# Output of a DFT surrogate for real and hypothetical materials (not first-principles results)

Task: estimate the ML-r²SCAN result for Ta$_{3}$Nb$_{3}$C$_{5}$ (C2).
Answer: optical reflectivity R at 450 nm 49.4 %

Task: estimate the ML-r²SCAN result for Al$_{12}$MoPd$_{11}$Au$_{5}$ (Immm).
Answer: optical reflectivity R at 450 nm 48.8 %

Task: estimate the ML-r²SCAN result for Tc$_{2}$Pt$_{2}$SnSi (P4mm).
Answer: optical reflectivity R at 450 nm 52.1 %

Task: estimate the ML-r²SCAN result for Hf$_{5}$TaRu$_{4}$ (P4/mmm).
Answer: optical reflectivity R at 450 nm 46.9 %

Task: estimate the ML-r²SCAN result for CaPtIn$_{2}$ (Cmcm).
Answer: optical reflectivity R at 450 nm 52.9 %

Task: estimate the ML-r²SCAN result for OCo$_{5}$Al$_{2}$ (P4/mmm).
Answer: optical reflectivity R at 450 nm 47.1 %

Q: What does ML-r²SCAN give for GeNb$_{4}$Se$_{4}$S$_{4}$ (F$\bar{4}$3m)?
A: The optical reflectivity R at 450 nm is 33.5 %.

Task: estimate the ML-r²SCAN result for Nb2Ni3Pt2 (C2/m).
Answer: optical reflectivity R at 450 nm 59.6 %

Q: What does ML-r²SCAN give for LaMg$_{5}$Cu$_{10}$Ag$_{10}$ (R$\bar{3}$)?
A: The optical reflectivity R at 450 nm is 58.2 %.

Task: estimate the ML-r²SCAN result for Sc$_{2}$HfAu$_{3}$ (Immm).
Answer: optical reflectivity R at 450 nm 35.6 %

Task: estimate the ML-r²SCAN result for ZrTi$_{3}$PdCS$_{3}$ (R$\bar{3}$).
Answer: optical reflectivity R at 450 nm 40.9 %

Q: What does ML-r²SCAN give for MnZr$_{5}$Ir$_{6}$ (C2/m)?
A: The optical reflectivity R at 450 nm is 50.8 %.

Q: What does ML-r²SCAN give for Sr$_{3}$Mn$_{2}$Zn$_{3}$In$_{3}$Ag$_{3}$Pd (I4/mmm)?
A: The optical reflectivity R at 450 nm is 55.2 %.

Task: estimate the ML-r²SCAN result for Y6Ni12Ag3Pd4 (I4/mcm).
Answer: optical reflectivity R at 450 nm 53.6 %

Task: estimate the ML-r²SCAN result for TiCu$_{4}$Ce (F$\bar{4}$3m).
Answer: optical reflectivity R at 450 nm 52.7 %

Q: What does ML-r²SCAN+rVV10 give for Nd$_{3}$SnN (Pm$\bar{3}$m)?
A: The optical reflectivity R at 450 nm is 42.8 %.